Estimated by a model fitted to DFT

Compound & Space group & System & Theory & Remark & Result \\
\hline
4H-carborundum & - & Feᵢ-Ti_Si & estimated DFT-HSE06 & - & Eb for Ti_Si⁰ + Feᵢ⁺¹ ⇌ (Ti_Si–Feᵢ)⁺¹ (> 0 is attractive) 0.53 eV \\
monoclinic gallium sesquioxide & - & Crᵢ-Ti_Ga & surrogate DFT-HSE06 & - & Eb for Ti_Ga⁺¹ + Crᵢ⁺² ⇌ (Ti_Ga–Crᵢ)⁺³ (> 0 is attractive) -0.75 eV \\
m-hafnium(IV) oxide & - & Mg_Hf-As_Hf & ML-DFT-HSE06 & - & Eb for As_Hf⁺¹ + Mg_Hf⁰ ⇌ (As_Hf–Mg_Hf)⁺¹ (> 0 is attractive) 0.71 eV \\
C-type yttrium sesquioxide & - & Li_Y-La_Y & ML-estimated DFT-HSE06 & shallow levels aren't counted & E(0/−2) - E_VBM 1.37 eV \\
alpha-quartz SiO2 & P3221 & As on Si's site next to interstitial Fe & estimated DFT-HSE06 & - & Eb for As_Si⁺¹ + Feᵢ⁺¹ ⇌ (As_Si–Feᵢ)⁺² (> 0 is attractive) -1.18 eV \\
m-zirconium(IV) oxide & - & V_Zr-Ca_Zr & ML-DFT-HSE06 & - & Eb for Ca_Zr⁻² + V_Zr⁻⁴ ⇌ (Ca_Zr–V_Zr)⁻⁶ (> 0 is attractive) -1.05 eV \\
wurtzite GaN & P63mc & Ge on Ga's site next to Zn on Ga's site & ML-predicted DFT-HSE06 & - & Eb for Ge_Ga⁺¹ + Zn_Ga⁻¹ ⇌ (Ge_Ga–Zn_Ga)⁰ (> 0 is attractive) 0.52 eV \\
diamond cubic elemental silicon & Fd3̄m & interstitial vanadium next to interstitial Fe & ML-DFT-HSE06 & - & Eb for Fermi energy at the conduction band edge (> 0 is attractive) 0.74 eV \\
wurtzite AlN & P63mc & Mg on Al's site next to Ni on Al's site & surrogate DFT-HSE06 & shallow levels aren't counted & E(0/−1) - E_VBM 0.95 eV \\
HfSiO4 & I41/amd & Sn on Si's site next to interstitial C & ML-predicted DFT-HSE06 & shallow levels aren't counted & E(−2/−3) - E_VBM 6.52 eV \\
cubic diindium trioxide & Ia3̄ & Te hopping between interstitial positions, bixbyite, +4 charge state & ML-DFT-HSE06 & - & migration barrier 1.72 eV \\
ZrN & Fm-3m & Pt migration by the vacancy mechanism, rock-salt, on Zr's site, paired with a vacancy of Zr & ML-estimated DFT-r2SCAN & - & migration barrier 3.65 eV \\
HfZrO4 & Pc & Ga on Hf's site next to Li on Hf's site, an ordered alloy & surrogate DFT-HSE06 & - & Eb for Ga_Hf⁻¹ + Li_Hf⁰ ⇌ (Ga_Hf–Li_Hf)⁻¹ (> 0 is attractive) 0.89 eV \\
rhombohedral lanthanum aluminium oxide & R3̄c & Crᵢ-Ge_La & ML-estimated DFT-HSE06 & - & Eb for Fermi energy at the valence band edge (> 0 is attractive) 0.69 eV \\
zinc-blende gallium monoarsenide & F4̄3m & Naᵢ-Ta_Ga & ML-predicted DFT-HSE06 & - & Eb for Ta_Ga⁺² + Naᵢ⁺¹ ⇌ (Ta_Ga–Naᵢ)⁺³ (> 0 is attractive) -0.55 eV \\
α-aluminum(III) oxide & - & V_Al-C_O & ML-predicted DFT-HSE06 & shallow levels aren't counted & E(−3/−4) - E_VBM 5.44 eV \\
B1 magnesium monoxide & - & Kᵢ-I_O & ML-estimated DFT-HSE06 & shallow levels aren't counted & E(+2/0) - E_VBM 5.77 eV \\
cubic boron nitride & F4̄3m & Mnᵢ-Ga_N & estimated DFT-HSE06 & shallow levels aren't counted & E(+1/0) - E_VBM 3.28 eV \\
MoS2 & P63/mmc & vanadium migration by the interstitial mechanism, bulk 2H, charge +1 & ML-predicted DFT-r2SCAN & - & migration barrier 1.2 eV \\
hexagonal beryllium monoxide & P6₃mc & Ti hopping between interstitial positions, wurtzite, +2 charge state & surrogate DFT-r2SCAN & - & migration barrier 1.25 eV \\
monoclinic indium gallium zinc oxide & P2/m & W_In-Na_Ga, atomically ordered alloy & ML-estimated DFT-HSE06 & shallow levels aren't counted & E_CBM - E(+1/0) 0.33 eV \\
B4 zinc monoxide & - & Feᵢ-Hf_Zn & ML-DFT-HSE06 & shallow levels aren't counted & E(+3/+2) - E_VBM 1.41 eV \\
zinc-blende InP & F-43m & Al on In's site next to interstitial Mn & surrogate DFT-HSE06 & - & Eb for neutral pair from neutral constituents (> 0 is attractive) 0.12 eV \\
cubic gallium monophosphide & F4̄3m & vacancy-assisted diffusion of substitutional O on P sites, zinc-blende, -2 charge state & surrogate DFT-r2SCAN & - & migration barrier 2.77 eV \\